These calculated values have been blurred a little, so none is exact.

In approximate r2SCAN+rVV10, the work of separation per unit area associated with P42/mnm MoO2(101) on F-43m ScPtSb(110) (remark: this method failed a lab check: work of separation) is 1.71 J/m^2.
The ΔEv (first layer relative to the second layer) that approximate dielectric-dependent hybrid + SOC assigns to the KNbO3/KTaO3 heterojunction, (001) orientation, at the in-plane lattice constant of KTaO3 is 0.2 eV.
For reference, the approximate r2SCAN with HSE06 band edges p-type barrier height for ZrCu5 on In2AsP(110) (remark: this method failed its lab check) is about 0.7 eV.
Evaluating the minimum computed energy of the pair at 5.36 Å relative to the pair at its shortest separation (total charge -2) for Hf on Al's site next to a vacancy of Al in rhombohedral LaAlO3 (R-3c) with approximate DFT (r2SCAN) gives about -0.1 eV.
System: a Si–H defect pair (Si_C–H_i) in 4H-carborundum (P63mc, no. 186); functional: approximate hybrid DFT (HSE06); metastable donor ionization energy (+1/0): about 1.4 eV.
In the case of an Al–Mg defect pair (AlGa–MgZn) in indium gallium zinc oxide (InGaZnO4) (P2/m, no. 10, ordered alloy phase), the pairing energy (neutral defects, energy released on pairing) from approximate hybrid DFT (HSE06) is -0.11 eV.
We report the approximate DFT (r2SCAN) transition level (+1/-1) above Ev for a Hf–vacancy defect pair (HfIn–VGa) in indium gallium zinc oxide (InGaZnO4) (P2/m, no. 10, ordered alloy phase) (remark: the host may rearrange around Hf_In–v_Ga(+1); Hf_In–v_Ga can rearrange into a lower defect) as -0.16 eV.
For a system consisting of an IrO2 contact to InGaP2(001) (remark: this method failed a lab check: a barrier's change between two contacts on one III–V crystal; this method failed a lab check: a barrier's change between two nitrides or other such compounds on Si or Ge), the approximate r2SCAN with HSE06 band edges n-type barrier height is about 0.81 eV.
With approximate hybrid DFT (HSE06), the pairing energy (neutral defects, energy released on pairing) for a Sn–vacancy defect pair (SnIn–VO) in bixbyite indium sesquioxide is about -0.13 eV.
With the approximate DFT (r2SCAN) functional, the pairing energy (Ga_Ge′ + F_i′ ⇌ (Ga_Ge-F_i)′′, energy released on pairing) for a Ga–F defect pair (Ga_Ge–F_i) in germanium (Ge) works out to about -0.09 eV.
In approximate r2SCAN+rVV10, the work of separation per unit area associated with TaIr3(100) grown on MgO(100) (remark: this method failed a lab check: work of separation) is about 1.0 J/m^2.
This section concerns WTe2/WSTe bilayer, whose ΔEc (top layer relative to the bottom layer) in approximate r2SCAN+rVV10 with HSE06 band edges is about -0.47 eV.
Q: What is the approximate DFT (r2SCAN) migration energy along [0 1 0] for migration of the Ta interstitial in ordered crystalline indium gallium zinc oxide (q = +5) (remark: The r2SCAN search in the smaller supercell gave a path whose top lies 0.4 eV above this path's highest saddle in that same cell; In r2SCAN a form with the displaced host atom further from the guest, or the host further rearranged, lies up to 1.2 eV below the lowest compact form)? A: 1.87 eV.
System: Hf on Al's site next to Y on Al's site in wurtzite AlN (P63mc); functional: approximate PBE0; donor level (+1/0) above Ev: about 5.21 eV.
For a system consisting of a Σ5(100) twist grain boundary in Co with F at interstitial site 3, substitutional N at the open site and substitutional B at the compressed site, the approximate DFT (r2SCAN) mean segregation energy ΔE_seg per point defect is -1.1 eV.
Going by approximate DFT (r2SCAN), the diffusion activation energy Q for migration of the Sn_Ru–V_Ru pair in ruthenium metal (Ru) should be 4.51 eV.
For a Fe3Si contact to Si(111), with Ti segregation (remark: this method failed its lab check), the n-type barrier height expected from approximate r2SCAN with HSE06 band edges is 0.53 eV.
Note that the approximate hybrid DFT (HSE06) transition level (+1/-1) above Ev for a Na–vacancy defect pair (NaCd–VTe) in cadmium(II) telluride (CdTe) is 1.78 eV.
